# Machine-learning estimates for known or invented materials (not simulated directly)

Q: What does ML-r²SCAN give for amorphous Hf49La21Zr17Al13 oxynitride with 59% N (remark: a learned potential made the glass)?
A: The static dielectric constant is 24.

Q: What does ML-r²SCAN give for IrSi on BAs(001)?
A: The interface energy is 1.3 J/m².

Task: estimate the ML-r2SCAN+rVV10 result for 1L GaSe contacted by Td-MoTe2.
Answer: unrelaxed work of separation 0.2 J/m²

Task: estimate the ML-r²SCAN result for Sc3Cu9Bi2Se13 [R-3, rhombohedral].
Answer: hole mass 1.4 m_e

Task: estimate the ML-r2SCAN+rVV10 result for BaLaAgSe3 [P3m1].
Answer: predicted band gap 1.9 eV

Q: What does ML-r2SCAN+rVV10 give for VSi-terminated V3Si (001) with a Ta (110) overlayer (remark: this method failed a lab check)?
A: The work of separation is 4.8 J/m².

Q: What does ML-r2SCAN+rVV10 give for a neutral Te vacancy in Y5Sb3Te3 [Cm] (Te-rich)?
A: The defect formation energy is 4.1 eV.

Q: What does ML-r2SCAN+rVV10 give for bilayer Zn3Rh2Se6 (remark: this method failed a lab check)?
A: The work of separation is 0.41 J/m².

Task: estimate the ML model of the study of adsorption in HSE06 (starting from r2SCAN's structures) result for the (0001) facet of Ni2Sb2Ge [P-3m1, trigonal].
Answer: adsorption energy of H by HSE06 0.3 eV

Task: estimate the ML-r2SCAN with HSE06 band edges result for vanadium at the titanium position in titania [Pbca, orthorhombic] (at the chemical potential limit most favorable to the defect) (remark: further charges may be stable).
Answer: formation energy with Fermi level in mid gap -0.3 eV

Q: What does ML-r2SCAN, quasi-harmonic to first order give for Hf2Ge [P-62m, hexagonal]?
A: The mean linear thermal expansion at 300 K by r2SCAN is 8 10⁻⁶/K.

Q: What does ML-r2SCAN+rVV10 give for the TaSe2Br2 homobilayer (remark: this method failed a lab check)?
A: The work of separation is 0.23 J/m².

Task: estimate the ML-r2SCAN+rVV10 result for TiAl-terminated Ti3AlN (111) with a CuZn (110) overlayer (remark: this method failed a lab check).
Answer: work of separation 3.7 J/m²

Q: What does ML-r2SCAN+U and HSE06 give for Sr3MnRuO6 [C2/c, monoclinic]?
A: The static permittivity is 14.

Q: What does ML-r2SCAN+rVV10 with HSE06 band edges give for Fm-3m LaH2(111) on Pmn21 AgCd2GaS4(010), fit 3 (remark: this method failed a lab check)?
A: The electron barrier is 0.1 eV.

Q: What does ML-r2SCANh give for CsNaThO3 [P2_1/m, monoclinic]?
A: The static permittivity is 12.

Q: What does an ML model of a learned potential give for a-SiO2-Y2O3-Al2O3 (molar ratio 76.5:19.1:4.3)?
A: The density is 3.2 g/cm³.

Q: What does an ML model of the study of adsorption in HSE06 (starting from r2SCAN's structures) give for the (11-3) facet of Mn2Al3 [C2/m, monoclinic]?
A: The adsorption energy of N by HSE06 is -0.8 eV.

Task: estimate the ML-HSE06 + spin-orbit coupling result for the GaAs1−xPx (x = 0.5)/MgS0.75Se0.125Te0.125 heterojunction, (001) orientation, at the in-plane lattice constant of GaAs (remark: this method failed a lab check).
Answer: electron barrier from the first layer into the second 0.2 eV

Task: estimate the ML model of the study of a defect (r2SCAN, against HSE06's band edges) result for the oxygen self-interstitial in BiGaO3 [R3c, rhombohedral] (remark: further charges may be stable).
Answer: defect's formation energy in mid-gap, under the growth that favours it 2.5 eV

Q: What does ML-r²SCAN give for Si (110) with a NbB2 overlayer, with interfacial Pt?
A: The interface energy is 0.6 J/m².

Task: estimate the ML-r2SCAN with HSE06's shift result for a-HfO2-Ta2O5-Al2O3 (molar ratio 86.4:7.4:6.2) (remark: a learned potential made the glass; this method failed a lab check).
Answer: predicted Tauc gap 5.1 eV

Q: What does ML-LDA give for Ba2SmOsO6 [Fm-3m]?
A: The energy of formation is -2.7 eV per atom.

Task: estimate the ML-r²SCAN result for K2TlScF6 [R-3, rhombohedral].
Answer: mean electron mass 1.2 electron masses